- MgNiO2 in Pm: ML-HSE estimated band gap 4.4 eV
- Cr1 Cu1 Ga1 Te3 in P2_1/m, no. 11: ML-HSE estimated band gap 0.0 eV
- TiSb3(PO4)6 in R3: ML-HSE estimated band gap 0.8 eV
- K2Au2TiTe4 in C222: ML-HSE estimated band gap 1.3 eV
- Be12 Ge1 N20 P4 Zr3 in C2, no. 5: ML-HSE estimated band gap 3.2 eV
- Au1 S2 Sc1 Se1 in C2/m, no. 12: ML-HSE06+D3 estimated band gap 0.7 eV
- H12 Na2 Ra1 Si1 Zn2 in P1, no. 1: ML-HSE estimated band gap 4.4 eV
- KNaZn2AsP in P-3m1: ML-HSE estimated band gap 1.4 eV
- Hg1 S2 Sr1 in Cm, no. 8: ML-HSE estimated band gap 2.1 eV
- Bi1 Mg2 O6 Y1 in P-3, no. 147: ML-HSE estimated band gap 3.6 eV
- As4 Cd1 Ga4 S1 in R3m, no. 160: ML-HSE06+D3 estimated band gap 1.3 eV
- CuAl(CN)4 in P-1: ML-HSE estimated band gap 4.4 eV